crystal	space group	system	method	remark	result
hexagonal La8Ge2Te3Se3	P6mm, no. 183	-	ML-r2SCAN+rVV10	-	density of electronic states at εF 0.465 per eV per atom
orthorhombic ZnCa3O4	Pmmm, no. 47	-	ML-DFT (r2SCAN)	-	lattice contribution to the static dielectric constant 24.2
Ra2CaO3	P-3m1	-	ML-r2SCAN shifted to the HSE06 gap	-	ideal solar cell efficiency for a 0.5 μm thick absorber with direct absorption only 0.6 %
Ba2Zn3Ga4Ge	P-4m2	-	ML-DFT (r2SCAN)	-	reflectivity at 633 nm 55.9 %
monoclinic Ba2V3O8(OH)	P21/m, no. 11	-	ML-r2SCAN+U	-	magnon band width 20.0 meV
monoclinic CuGaGe2P4	Pc, no. 7	H_{i} center	ML-r2SCAN+rVV10, against HSE06's band edges	-	deepest defect level measured from the nearest band edge 0.53 eV
orthorhombic TmRh2SiGa	Cmcm, no. 63	-	ML-DFT (r2SCAN)	-	ε2^inter(2 eV) 15.7
tetragonal Sr2RhAg3Ge4	P-4m2, no. 115	-	ML-DFT (r2SCAN)	-	ε2^inter(1 eV) 29.9
monoclinic Ba2CaLa2S6	C2/m, no. 12	at 300 K	ML-DFT (r2SCAN)	-	LTC along the c-axis 2.63 W/(m K)
monoclinic Ti3V2O11	C2/c, no. 15	at 300 K	ML-DFT (r2SCAN)	-	mode-heat-capacity-weighted average anharmonic linewidth as a percentage of frequency 5.07
orthorhombic Rb2Ni2MnS4	Fmmm, no. 69	-	ML-DFT (r2SCAN)	-	mdh* 5.2 m₀
orthorhombic Sr2PbO4	Pbam, no. 55	-	ML-DFT (r2SCAN)	-	highest polar LO phonon frequency 536 cm-1
rhombohedral Bi3Se4(0001) on rhombohedral Ba3Nb2O8(01-12)	-	-	ML-r2SCAN+rVV10	-	minimum atom–atom distance between film and substrate 2.90 angstrom
Cs6BaI8	Fm-3m	-	ML-r2SCAN + spin-orbit coupling	-	VB spin splitting 0.00 meV
monoclinic Na3LiBi4F16	C2/c, no. 15	-	ML-r2SCAN + spin-orbit coupling	-	conduction band spin-splitting energy 0.0 meV
La0.43Hf0.29Ta0.17Y0.11Ox glass	-	-	ML-r2SCAN+rVV10	a learned potential made the glass	mean coordination of the cations 6.57
V3W2Cr4	P-3m1	-	ML-DFT (r2SCAN)	-	product of resistivity and mean free path 10.4 ×10⁻¹⁶ Ω m²
rhombohedral CsGeI3(11-20)/orthorhombic Pb3O4(100) junction	-	-	ML-r2SCAN+rVV10 with HSE06 band edges	-	barrier height for electrons going from the substrate to the film 0.55 eV
orthorhombic GaCr3	Cmmm, no. 65	-	ML-DFT (r2SCAN)	-	ε2^inter(1.25 eV) 22.5
cubic Ra2RhTaO6	Fm-3m, no. 225	-	ML-DFT (r2SCAN)	-	Poisson's ratio (μ) 0.267
orthorhombic Cs6PtGa4S10	Immm, no. 71	-	ML-r2SCAN+rVV10 shifted to the HSE06 gap	-	n (E ∥ c, λ = 589 nm) 2.09
orthorhombic Ag2Zr(SeO3)2F2	Cmce, no. 64	vanadium substitutional on zirconium	ML-hybrid DFT (HSE06)	further charges may be stable	(0/−) level's depth below the conduction band minimum 2.37 eV
tetragonal Nb6RuZn	P4/mmm, no. 123	-	ML-DFT (r2SCAN)	-	volume-normalized absorption cross section of a small nanosphere in water (700–1350 nm) 2.72 μm²/μm³
tetragonal Be2TeSe	I-42d, no. 122	-	ML-DFT (r2SCAN)	-	cohesive energy including spin-orbit coupling 3.68 eV atom⁻¹